Q: What does ML-HSE give for rhombohedral SrMg3CdCu3O8 (#146)?
A: The ε_inf is 4.3.

Task: estimate the ML-PBEsol+U result for CuUO4 (P2/c).
Answer: ε_inf 6.7

Q: What does ML-HSE give for rhombohedral MgZnGa3Ge2N7 (#166)?
A: The ε_inf is 5.4.

Task: estimate the ML-r2SCAN and r2SCAN+rVV10 result for tetragonal Al10Se10I3Br (#76).
Answer: ε_inf 4.8